Estimates for ideal, clean interfaces

Task: estimate the ML-r2SCAN+rVV10 result for Fm-3m La(111) on P63/mmc TaS2(0001).
Answer: work of separation 2.64 J/m²

Q: What does ML-r2SCAN+rVV10 give for RbSmS2 (11-20) [R-3m] covered by ScGe (010) [Cmcm] (remark: this method failed a lab check: work of separation)?
A: The work of separation is 1.02 J/m².

Task: estimate the ML-r2SCAN+rVV10 result for SrSn2As2 (0001) [R-3m] covered by RuAl (111) [Pm-3m].
Answer: work of separation 3.43 J/m²

Task: estimate the ML-r2SCAN+rVV10 result for NbSb2 (10-1) [C2/m] covered by PtCoO2 (0001) [R-3m].
Answer: work of separation 3.53 J/m²

Q: What does ML-r2SCAN+rVV10 give for P4/mmm CoPt(001) on Cmcm ZrSi2(021)?
A: The work of separation is 4.13 J/m².

Q: What does ML-r2SCAN+rVV10 give for MgO2H2 (0001) [P-3m1] covered by HfMo2 (110) [Fd-3m] (remark: this method failed a lab check: work of separation)?
A: The work of separation is 1.03 J/m².

Task: estimate the ML-r2SCAN+rVV10 result for BP (110) [F-43m] covered by Ta3S2 (010) [Aem2] (remark: this method failed a lab check: work of separation).
Answer: work of separation 1.15 J/m²

Q: What does ML-r2SCAN+rVV10 give for Sc4C3 (110) [I-43d] covered by TiSe2 (0001) [P-3m1] (remark: this method failed a lab check: work of separation)?
A: The work of separation is 2.37 J/m².

Task: estimate the ML-r2SCAN+rVV10 result for BP (110) [F-43m] covered by TbHg (110) [Pm-3m] (remark: this method failed a lab check: work of separation).
Answer: work of separation 2.38 J/m²

Task: estimate the ML-r2SCAN+rVV10 result for P63/mmc Mg(10-10) on Pmmn CuTe(001).
Answer: work of separation 0.7 J/m²

Q: What does ML-r2SCAN+rVV10 give for BaCeO3 (001) [Pnma] covered by Pd16S7 (110) [I-43m] (remark: this method failed a lab check: work of separation)?
A: The work of separation is 1.34 J/m².

Q: What does ML-r2SCAN+rVV10 give for Gd3GaO6 (110) [Cmc2_1] covered by ZrO2 (100) [P4_2/nmc]?
A: The work of separation is 1.82 J/m².

Task: estimate the ML-r2SCAN+rVV10 result for P31c Si3N4(10-10) on Fd-3m Co3O4(110).
Answer: work of separation 3.45 J/m²

Task: estimate the ML-r2SCAN+rVV10 result for MoTe2 (0001) [P6_3/mmc] covered by ThTe (110) [Pm-3m] (remark: this method failed a lab check: work of separation).
Answer: work of separation 0.79 J/m²

Task: estimate the ML-r2SCAN+rVV10 result for Ta (100) [Im-3m] covered by NiSi2 (111) [Fm-3m].
Answer: work of separation 4.21 J/m²

Task: estimate the ML-r2SCAN+rVV10 result for Pb(001) on Ta-ended Ta2AlC(0001) (211 MAX structure) (remark: this method has passed no lab check, and failed one on pairs that react).
Answer: work of separation 2.55 J/m²